Surrogate-model predictions

Task: estimate the ML-predicted HSE06 result for oxygen replacing a zirconium atom beside substitutional iodine on the oxygen sublattice in monoclinic ZrO2 (remark: shallow levels aren't counted).
Answer: transition level above valence band (+2/+1) 1.2 eV

Q: What does ML-HSE06 give for the Ca_Sn-H_i pair in rutile SnO2 (remark: shallow levels aren't counted)?
A: The ε(0/-1) above the valence band maximum is 0.88 eV.

Task: estimate the surrogate HSE06 result for the Ag_Si-Se_Si complex in diamond cubic Si [Fd-3m] (remark: shallow levels aren't counted).
Answer: transition level above valence band (+2/+1) 0.02 eV

Task: estimate the estimated HSE06 result for the F_O-Mn_Al pair in α-Al2O3 [R-3c] (remark: shallow levels aren't counted).
Answer: E(+1/0) − E_VBM 2.92 eV

Q: What does ML-estimated DFT-HSE06 give for substitutional Sn on the C site adjacent to substitutional vanadium on the Si site in 4H-SiC (remark: shallow levels aren't counted)?
A: The (+/2+) thermodynamic transition level above the valence band edge is 0.32 eV.

Q: What does ML-predicted HSE06 give for the first-neighbour pair formed by Mg on the Si sublattice and O at an interstitial site in α-quartz SiO2 (remark: shallow levels aren't counted)?
A: The position of the +2/+1 level above the VBM is 0.98 eV.

Q: What does ML-predicted HSE06 give for a complex of a single As atom replacing Hf and the Be_Hf substitutional defect at nearest-neighbour separation in monoclinic HfO2 [P21/c] (remark: shallow levels aren't counted)?
A: The E(-1/-3) − E_VBM is 3.68 eV.

Task: estimate the surrogate HSE result for a pair made of a phosphorus-on-magnesium substitution and interstitial vanadium in magnesium monoxide [Fm$\bar{3}$m] (remark: shallow levels aren't counted).
Answer: (1-/0) acceptor level above the valence band 5.55 eV

Q: What does ML-predicted HSE06 give for interstitial F paired with substitutional Si on the Ga site at nearest-neighbour distance in zinc-blende GaP (remark: shallow levels aren't counted)?
A: The transition level for +2/0 relative to the VBM is 0.02 eV.

Q: What does estimated HSE06 give for a nearest-neighbor pair of an extra, interstitial N atom and a Li_i interstitial in diamond (C) (remark: shallow levels aren't counted)?
A: The +1/0 thermodynamic level (from VBM) is 1.46 eV.

Task: estimate the estimated HSE06 result for a complex of gallium in place of one oxygen atom and substitutional nitrogen on the oxygen sublattice in β-Ga2O3 (remark: shallow levels aren't counted).
Answer: 0/-1 charge-state transition energy above the VBM 3.85 eV

Task: estimate the ML-predicted HSE06 result for Fe on Al's site next to Se on N's site in wurtzite AlN [P63mc] (remark: shallow levels aren't counted).
Answer: (+2/+1) level measured from the valence band maximum 0.15 eV

Q: What does estimated HSE06 give for C at a site normally held by Ti adjacent to a single H interstitial in rutile TiO2 [P42/mnm] (remark: shallow levels aren't counted)?
A: The transition level above valence band (+1/0) is 2.86 eV.

Task: estimate the ML-HSE06 result for substitutional As on the N sublattice paired with substitutional Cl on the N sublattice in wurtzite GaN [P63mc] (remark: shallow levels aren't counted).
Answer: thermodynamic +2/0 level above the valence band 2.99 eV

Task: estimate the ML-predicted HSE06 result for a complex of hafnium substituting for cadmium and a hydrogen interstitial in zinc-blende CdTe (remark: shallow levels aren't counted).
Answer: location of ε(+3/+1) above the valence band edge 0.54 eV

Task: estimate the estimated HSE06 result for Na on Al's site next to interstitial K in rhombohedral LaAlO3 (remark: shallow levels aren't counted).
Answer: transition level above valence band (+2/+1) 0.25 eV